Estimated by a model fitted to DFT

cubic Rb₂TeCl₆ (100) with a rock-salt KF (100) overlayer
functional: surrogate r2SCAN+rVV10
work of separation (WoS): 0.2 J m-2

film of Al (111) on Nb₂O₅ (100)
functional: surrogate r2SCAN+rVV10
remark: this method failed a lab check: a work of adhesion's change between two substrates
interfacial cleavage energy: 1.2 J m-2

orthorhombic Cu₂GeTe₃ (101) with a hexagonal Hf (0001) overlayer
functional: surrogate r2SCAN+rVV10
work of separation (WoS): 2.5 J m-2

tetragonal BaAu₂O₄ (100) with a monoclinic Ni₅Ge₃ (110) overlayer
functional: surrogate r2SCAN+rVV10
remark: this method failed a lab check: work of separation
work of separation (WoS): 2.8 J m-2

monoclinic SrSiO₃ (100) with an orthorhombic PtSi (100) overlayer
functional: surrogate r2SCAN+rVV10
remark: this method failed a lab check: work of separation
work of separation (WoS): 1.3 J m-2

Fm-3m ScSe(100) on Fm-3m Cu(110)
functional: surrogate r2SCAN+rVV10
work of separation (WoS): 1.6 J m-2

orthorhombic Ca₂Si (001) with a bcc Li (100) overlayer
functional: surrogate r2SCAN+rVV10
remark: this method failed a lab check: work of separation
work of separation (WoS): 1 J m-2

cubic Ir (111) with a tetragonal TaAs (001) overlayer
functional: surrogate r2SCAN+rVV10
work of separation (WoS): 6.3 J m-2